To the reader: each result here is what a machine-learned model estimates the named functional would give, not a calculation or measurement. Some random noise has been added.

The estimated r2SCAN+rVV10 functional places the work of separation after relaxation for the interface between Nb(110) and delafossite-type PtCoO2(01-12) containing Si impurities at 1.1e15 cm⁻² (remark: this method has passed no lab check, and failed one on pairs that react) at about 2.5 J/m2.
Estimated HSE06 predicts the neutral binding energy (referenced to the two isolated neutral defects, positive if pairing is favoured) for one P atom in place of a host O atom next to one Pt atom in an interstitial position in MgO to be about 5.1 eV.
Using estimated r2SCAN, we find that the bulk-to-interface segregation energy for the N_Si substitutional defect at an interface site in the Ir (fcc)/Si(111) stack (remark: an idealized interface) is about -2.29 eV.
For the Pt(111)/Al2SiO5(101) (andalusite structure) junction incorporating 6.6 S atoms per square nanometre (remark: not checked against measurements), we find the estimated r2SCAN work of separation (relaxed separated slabs minus the joined interface, per unit area, with the impurity on its preferred side) to be 0.02 J/m².
For Al(111)/YB6(111) (calcium hexaboride structure) with a sheet density of 6.9e14 S atoms per cm² between film and substrate (remark: this method has passed no lab check, and failed one on pairs that react), the interfacial work of separation (both surfaces relaxed, impurity retained by the one that binds it more strongly) expected from estimated r2SCAN+rVV10 is 0.66 J/m².
